Approximate values from a learned model for real and hypothetical materials.

ScNiSb [F-43m], substitutional S impurity at the Sb site
functional: ML-HSE06
remark: further charges may be stable
(+1/0) CTL above the VBM: 0.31 eV

NiSc2B4O10 [P21/c], Sc antisite on the Ni site
functional: ML-HSE06
remark: further charges may be stable
(+1/0) CTL above the VBM: 4.55 eV

ScAs on BAs(001)
functional: ML-r2SCAN with HSE06 band edges
remark: this method failed a lab check
E_c − E_F at the interface: 1.28 eV

Ag2CdGeSeO3 [Pc]
functional: ML-DD-RSH-CAM with spin-orbit coupling
predicted VBM–CBM gap: 1.91 eV

melt-quenched amorphous Si0.42Y0.39Al0.19O0.965N0.497
functional: an ML model of a learned potential
mass density (ρ): 3.90 g/cc

Sc4Co5Al [P4/mmm], (210) facet
functional: ML-BEEF-vdW, on RPBE's structures
adsorption energy ΔE_H calculated with the BEEF-vdW functional: -0.86 eV

Ba4AuN [Cmcm]
functional: ML-r2SCAN
formation energy per atom: -0.51 eV/atom

melt-quenched amorphous 80Al2O3-20Bi2O3 (mol%)
functional: ML-r2SCAN+rVV10
remark: a learned potential made the glass
elastic modulus: 120 GPa

AgAs [P-3m1], (0001) facet
functional: ML-PBEsol
work function Φ: 4.45 eV

Ag2CdCl3F [Immm]
functional: ML-r2SCAN+rVV10
predicted VBM–CBM gap: 1.57 eV

Ba2PtGaO2 [P4/nmm]
functional: ML-r2SCAN
predicted VBM–CBM gap: 0.00 eV

V17Cr2B3O33 [P4/mbm]
functional: ML-r2SCAN+U
bulk modulus B_0: 212 GPa

Td-WTe2 contact to 1L-HfS2
functional: ML-r2SCAN+rVV10 with HSE06 band edges
remark: this method failed a lab check
E_c − E_F at the interface: 0.24 eV

FeCo(110) on top of cubic GeTe(111)
functional: ML-r2SCAN+rVV10 with HSE06 band edges
remark: this method failed a lab check
E_c − E_F at the interface: 0.16 eV

Mg2AgCd8 [P4/mmm], (112) facet
functional: ML-r2SCAN
specific surface energy: 0.56 J m-2

CrTi5(PO4)6 [P1], (112) facet, from the bulk band edges
functional: ML-r2SCAN+U
VBM depth below vacuum: 5.10 eV

Nb7VMo8Rh48 [P4/mmm], (102) facet
functional: ML-r2SCAN
specific surface energy: 2.75 J m-2

NaBiO3(0001) covered by KMgF3(100)
functional: ML-r2SCAN+rVV10 with HSE06 band edges
E_v(KMgF3) - E_v(NaBiO3): -1.42 eV

In0.125Ga0.875As/In0.25Al0.4375Ga0.3125As0.875P0.125 interface grown on AlAs0.875Sb0.125(001)
functional: ML-HSE06 + spin-orbit coupling
remark: this method failed a lab check
E_v(In0.125Ga0.875As) - E_v(In0.25Al0.4375Ga0.3125As0.875P0.125): 0.29 eV

AcBiO3 [C2/c]
functional: ML-HSE06
high-frequency relative permittivity: 3.91

Cs2TeCl6 [Fm-3m]
functional: ML-r2SCAN and r2SCAN+rVV10
high-frequency relative permittivity: 3.32

MnTl2Ag2Se3 [P63mc]
functional: ML-r2SCAN
α_V/3 at 300 K: 18.6 ×10⁻⁶ K⁻¹

NaCa2Si3O8(OH) [P-1], substitutional Cl impurity at the O site
functional: ML-DD-RSH-CAM
remark: further charges may be stable
(+1/0) CTL above the VBM: 7.03 eV

barium aluminate (BaAl2O4) [P21/m], Al self-interstitial
functional: ML-DD-RSH-CAM
remark: further charges may be stable
(+1/0) CTL above the VBM: 6.67 eV

Tb3TeO7 [Amm2]
functional: ML-r2SCAN and HSE06
high-frequency relative permittivity: 4.12

Fe(110)/Y2Si2O7(110) (thortveitite type)
functional: ML-r2SCAN+rVV10 with HSE06 band edges
E_c − E_F at the interface: 2.20 eV

Ta2Al4Si13C10N10 [P1], at 300 K
functional: ML-r2SCAN
isotopically pure lattice thermal conductivity: 80 W/m-K

Ca4PtO6 [Pbcm], at 300 K
functional: ML-r2SCAN
isotopically pure lattice thermal conductivity: 3.8 W/m-K

P-3m1 La2O3(0001) on P63/mmc MoS2(0001)
functional: ML-r2SCAN+rVV10
remark: this method failed a lab check
separation work: 0.39 J m-2

Hf4AuC2S [P-6m2]
functional: ML-r2SCAN
formation energy per atom: -1.12 eV/atom

Td-WTe2 contact to 1L-α-In2Se3 (tetrahedral In down)
functional: ML-r2SCAN+rVV10
unrelaxed work of separation W_sep: 0.24 J m-2

Y2Ti2Nb2AlSn [F-43m]
functional: ML-r2SCAN
shear modulus: 38.2 GPa